The ML-estimated elastic constant C44 shown by Fe0.2Mn0.8 is 120 gigapascals. The ML-estimated high-frequency dielectric constant shown by YC6N9 is 3.02. The ML-estimated average atomic volume shown by Na2AlInSe4 is 25.5 Å³/atom. The ML-estimated elastic constant C11 shown by Zn4Fe3Pb3S2O16 is 109 GPa.